Read every value below as a machine-learned estimate of what the stated method would give, not as a calculation or measurement. Some random noise has been added.

The estimated r2SCAN value of the segregation energy (final minus initial energy as the dopant leaves the semiconductor interior for the best interface site) for an interface between Yb3Si5 (AlB2 type with ordered vacancies) and Ge(001) containing an extra Pt atom between lattice sites (remark: an idealized interface) is -1.7 eV.
[estimated r2SCAN+rVV10] The relaxed separation work for the Tl(0001)/Ti-ended 211 MAX-type Ti2AlC(0001) boundary decorated with N at a dose of 6.9e14 cm^-2 (remark: this method has passed no lab check, and failed one on pairs that react) is about 1.1 J/m2.
We report the estimated HSE06 pair stabilization energy (energy saved by combining two neutral defects into a neutral complex) for P occupying one Se site and an adsorbed Fe atom side by side in monolayer WSe2 as 2.0 eV.
For W(110) in contact with rutile-type IrO2(100) across an interface containing C at 0.58 monolayer coverage (remark: this method has passed no lab check, and failed one on pairs that react), the estimated r2SCAN+rVV10 interfacial work of separation is 3.0 J/m2.
At the estimated r2SCAN level, the interfacial segregation energy (energy at the preferred interface site, taking the semiconductor interior as zero) for substitutional Bi at the interface of Ti3Ga on Si(111) (remark: an idealized interface) is about -1.37 eV.
Within the estimated r2SCAN approximation, the interfacial work of separation for an overlayer of Rh(111) on Ta-ended TaN(0001) (tungsten carbide structure) with 7.7 atoms of H per square nanometre at the buried interface (remark: not checked against measurements) takes the value 3.9 J/m2.
Using estimated HSE06, we find that the trap binding energy (last interstitial only, all species neutral, positive if trapped) for one Hf atom in an interstitial position trapped by a cluster of two Sn substituted next to a vacancy in silicon is 2.4 eV.
The estimated HSE06 value of the binding energy (separated minus paired, all defects neutral) for the Ba_Ge substitutional defect and Ta occupying one Si site in adjacent positions in the SiGe (F-43m) lattice is 3.4 eV.
At the estimated r2SCAN level, the interface segregation energy (lowest-energy interface site minus semiconductor bulk site) for an interstitial Cu atom in the interfacial region of Cd/Si(001) (remark: an idealized interface) is about -1.4 eV.
In this work, the binding energy for the Ag_i defect and interstitial Nb on neighbouring sites in bulk hexagonal BN (remark: all defects neutral) at the estimated HSE06 level is 1.8 eV.
The predicted pair binding energy for Fe occupying one Si site in the first coordination shell of an interstitial H atom in SiGe, ordered as zinc blende (the real alloy is random) (remark: all defects neutral), using estimated HSE06, is 2.3 eV.
The estimated HSE06 total binding energy (fully separated minus clustered, neutral charge states throughout) for a cluster of three S and one Ga substituted next to a vacancy in germanium is about 6.9 eV.
When a vacancy with one C and two Se on neighbouring lattice sites in germanium (remark: all defects neutral) is treated with estimated HSE06, the total cluster binding energy is about 4.6 eV.
For the Sb(0001)/Zr-ended ZrB2(0001) (aluminium diboride structure) interface with 4.8 atoms of B per square nanometre (remark: this method has passed no lab check, and failed one on pairs that react), estimated r2SCAN+rVV10 gives the relaxed film-substrate work of separation as about 2.1 J/m2.
The estimated HSE06 binding energy (neutral pair relative to its separate neutral parts, positive if bound) for the nearest-neighbour pair of one Nb atom in place of a host Ge atom and an extra Cu atom between lattice sites in SiGe, ordered as zinc blende (the real alloy is random) is 1.1 eV.
